{"formula": "triclinic Y3Zn6Co4Pd2", "sg": "P1", "xc": "ML-r²SCAN", "real part of the dielectric function at 633 nm": -6}
{"formula": "tetragonal Ba4HfRu5", "sg": "P4/mmm", "xc": "ML-r²SCAN", "real part of the dielectric function at 633 nm": 0}
{"formula": "trigonal Nb10Si6Se", "sg": "P-31m", "xc": "ML-r²SCAN", "real part of the dielectric function at 633 nm": -1}
{"formula": "Ba4MgAu", "sg": "P-1", "xc": "ML-r²SCAN", "real part of the dielectric function at 633 nm": -6}
{"formula": "tetragonal Tm2MgGe2", "sg": "P4/mbm", "xc": "ML-r²SCAN", "real part of the dielectric function at 633 nm": 12}
{"formula": "rhombohedral Sr2CuAu6Si", "sg": "R-3m", "xc": "ML-r²SCAN", "real part of the dielectric function at 633 nm": -7}
{"formula": "tetragonal YMn4Sn4Al4", "sg": "I4/mmm", "xc": "ML-r²SCAN", "real part of the dielectric function at 633 nm": -2}
{"formula": "cubic Hf4Zn2N", "sg": "Fd-3m", "xc": "ML-r²SCAN+rVV10", "real part of the dielectric function at 633 nm": 3}
{"formula": "trigonal Pt2YTe3", "sg": "P-3m1", "xc": "ML-r²SCAN+rVV10", "real part of the dielectric function at 633 nm": 4}
{"formula": "orthorhombic W2MnB4", "sg": "Immm", "xc": "ML-r²SCAN", "real part of the dielectric function at 633 nm": -5}
{"formula": "SbPt", "sg": "Pm-3m", "xc": "ML-r²SCAN", "real part of the dielectric function at 633 nm": -16}
{"formula": "Pd2PtMn", "sg": "P4/mmm", "xc": "ML-r²SCAN", "real part of the dielectric function at 633 nm": -3}
{"formula": "tetragonal Mn3Fe6NiPtRh", "sg": "I-4m2", "xc": "ML-r²SCAN", "real part of the dielectric function at 633 nm": -1}
{"formula": "monoclinic Fe4Rh3Pt2", "sg": "C2/m", "xc": "ML-r²SCAN", "real part of the dielectric function at 633 nm": -2}
{"formula": "Hf6Ni20P13", "sg": "P-6", "xc": "ML-r²SCAN", "real part of the dielectric function at 633 nm": 4}
{"formula": "Sc4Te4Au", "sg": "C2/m", "xc": "ML-r²SCAN+rVV10", "real part of the dielectric function at 633 nm": 8}